Neural-network predictions for known or invented materials (not first-principles results).

BeSe (beryllium selenide) in F-43m, substitutional Zn on the Se site by an ML model of the study of a defect (r2SCAN+rVV10, against HSE06's band edges, with one trapped carrier's self-interaction removed) (remark: further charges may be stable) → energy of formation of the defect with the Fermi energy at the gap centre, in the growth limit that favours it 3.8 eV
KDyTe2 in R-3m, interstitial Te, in the growth environment that most promotes this defect by ML-r2SCAN+rVV10 with HSE06 band edges (remark: further charges may be stable) → formation energy with the Fermi level at midgap 1.9 eV
Li3SbO4 (lithium orthoantimonate) in P2/c, O vacancy, in the growth environment that most promotes this defect by ML-r2SCAN with HSE06 band edges (remark: further charges may be stable) → formation energy with the Fermi level at midgap 1.1 eV
BiPtSbO6 in P312, Bi on Pt's site, in the growth that favours it most by ML-r2SCAN with HSE06 band edges (remark: further charges may be stable) → formation energy with the Fermi level at midgap 1.5 eV
Be3Ga2Si3O12 in Ia-3d, Ga on the Be site, in the growth environment that most promotes this defect by ML-r2SCAN with HSE06 band edges (remark: further charges may be stable) → formation energy with the Fermi level at midgap 0.6 eV
Zn3BeS4 in I-42m, substitutional Mg on the Zn site, in the growth environment that most promotes this defect by ML-r2SCAN with HSE06 band edges (remark: further charges may be stable) → formation energy with the Fermi level at midgap 0.2 eV
MgSO4·H2O in C2/c, substitutional Cl on the O site, in the growth environment that most promotes this defect by ML-r2SCAN with HSE06 band edges (remark: further charges may be stable) → formation energy with the Fermi level at midgap 2.6 eV
BaAl2(P2O7)2 in P-1, substitutional C on the O site, in the growth environment that most promotes this defect by ML-r2SCAN with HSE06 band edges (remark: further charges may be stable) → formation energy with the Fermi level at midgap 5.3 eV
Mg4SiGe3Te7Se3 in Pnma, Sb on Te's site, in the growth that favours it most by ML-r2SCAN+rVV10 with HSE06 band edges (remark: further charges may be stable) → formation energy with the Fermi level at midgap 1.1 eV
BaSi(PO4)2 in C2/m, substitutional Pr on the Ba site, in the growth environment that most promotes this defect by ML-r2SCAN with HSE06 band edges (remark: further charges may be stable) → formation energy with the Fermi level at midgap 1.5 eV
FeVO4 (iron(III) vanadate) in P2/c, interstitial O, in the growth environment that most promotes this defect by ML-r2SCAN with HSE06 band edges (remark: further charges may be stable) → formation energy with the Fermi level at midgap 3.4 eV
Zr2Pt2GaSb in I-42d, substitutional Te on the Sb site, in the growth environment that most promotes this defect by ML-r2SCAN with HSE06 band edges (remark: further charges may be stable) → formation energy with the Fermi level at midgap 0.3 eV
Mg2TeS in Cm, Te vacancy, in the growth environment that most promotes this defect by ML-r2SCAN with HSE06 band edges (remark: further charges may be stable) → formation energy with the Fermi level at midgap 1.6 eV
LaCuOSe (lanthanum copper oxyselenide) in P4/nmm, H at an interstitial site, in the growth environment that most promotes this defect by ML-r2SCAN with HSE06 band edges (remark: further charges may be stable) → formation energy with the Fermi level at midgap 2.0 eV
CaZn2As2 in P-3m1, Co on Zn's site, in the growth that favours it most by ML-r2SCAN with HSE06 band edges (remark: further charges may be stable) → formation energy with the Fermi level at midgap 0.3 eV
LuNbO4 (lutetium niobate) in P2/c, substitutional Ga on the Lu site by an ML model of the study of a defect (r2SCAN, against HSE06's band edges) (remark: further charges may be stable) → energy of formation of the defect with the Fermi energy at the gap centre, in the growth limit that favours it 1.3 eV